Approximate values from a learned model for known or invented materials (not simulated directly).

Task: estimate the ML-r²SCAN+U+rVV10 shifted to the HSE06 gap result for Na₂Li₂CoNiBr₈ (space group Pca2₁, #29).
Answer: Δn at 589 nm 0.03

Task: estimate the ML-r²SCAN shifted to the HSE06 gap result for CdBeSe₂ (space group P4̄m2, #115).
Answer: Δn at 589 nm 0.08

Task: estimate the ML model of an independent-particle absorption spectrum (r²SCAN+rVV10, shifted to HSE06's gap) result for AlZnCu₂Ag₃Ge₂S₉ (space group C2, #5).
Answer: Δn at 589 nm 0.10

Q: What does ML-r²SCAN+rVV10 shifted to the HSE06 gap give for Ba₂NpSnS₆ (space group P2₁/c, #14)?
A: The Δn at 589 nm is 0.08.

Task: estimate the ML-r²SCAN+rVV10 shifted to the HSE06 gap result for ReVO₂F₈ (space group P2₁/c, #14).
Answer: Δn at 589 nm 0.09

Task: estimate the ML-r²SCAN shifted to the HSE06 gap result for Nd₂PbTiO₆ (space group P2₁/c, #14).
Answer: Δn at 589 nm 0.05

Q: What does ML-r²SCAN+U shifted to the HSE06 gap give for Sr₄Ti₃VO₁₂ (space group I4/mmm, #139)?
A: The Δn at 589 nm is 0.04.

Task: estimate the ML-r²SCAN+rVV10 shifted to the HSE06 gap result for KMgScTe₃ (space group P2₁/m, #11).
Answer: Δn at 589 nm 0.4